Output of a DFT surrogate for real and hypothetical materials (not calculations).

We ran ML-r2SCAN+rVV10 on cubic YMg (100) deposited on orthorhombic Pb₃O₄ (110) and found that its shortest distance across is 2.07 Å. When Fm-3m Cu(100) on P63/mmc Mg(0001) is calculated with ML-r2SCAN+rVV10, the shortest distance across is 2.51 Å.